Task: estimate the ML-r²SCAN+rVV10 result for In$_2$AlAs$_3$ (I$\bar{4}$m2).
Answer: vib. free energy (100 K) 28 meV atom⁻¹

Task: estimate the ML-r²SCAN+rVV10 result for CsPaOBr4 (C2221).
Answer: vib. free energy (100 K) 14 meV atom⁻¹

Task: estimate the ML-r²SCAN+rVV10 result for Ba2Na6Hf2TiGaO8 (C2).
Answer: vib. free energy (100 K) 43 meV atom⁻¹

Task: estimate the ML-DFT-r2SCAN result for Nb$_2$Te$_2$O$_7$ (Fd$\bar{3}$m).
Answer: vib. free energy (100 K) 58 meV atom⁻¹

Q: What does ML-r²SCAN+U give for Ca23CuSn4O32 (Amm2)?
A: The vib. free energy (100 K) is 56 meV atom⁻¹.

Task: estimate the ML-DFT-r2SCAN result for Sr2CuZn2P3 (P63/mmc).
Answer: vib. free energy (100 K) 29 meV atom⁻¹

Q: What does ML-DFT-r2SCAN give for Sr$_2$MgCu$_4$SiTc$_8$Ge$_4$ (P$\bar{6}$m2)?
A: The vib. free energy (100 K) is 30 meV atom⁻¹.

Q: What does ML-DFT-r2SCAN give for BaSnS$_3$ (Cmcm)?
A: The vib. free energy (100 K) is 27 meV atom⁻¹.

Q: What does ML-DFT-r2SCAN give for GaVO$_4$ (Pbcn)?
A: The vib. free energy (100 K) is 76 meV atom⁻¹.

Q: What does ML-r²SCAN+rVV10 give for HfNBr (Pmmn)?
A: The vib. free energy (100 K) is 46 meV atom⁻¹.

Q: What does ML-r²SCAN+U give for Ra8CoSb3Se16 (Imm2)?
A: The vib. free energy (100 K) is 9 meV atom⁻¹.

Q: What does ML-DFT-r2SCAN give for Co$_5$Si (Cmmm)?
A: The vib. free energy (100 K) is 40 meV atom⁻¹.